Machine-learning estimates, not calculations

- monoclinic hafnium dioxide [P2_1/c, No. 14], defect pair of a substitutional In impurity at the Hf site and a substitutional Mn impurity at the Hf site (In_Hf–Mn_Hf): ML-predicted HSE06 hybrid DFT binding energy (positive if they attract) (between neutral defects) 0.9 eV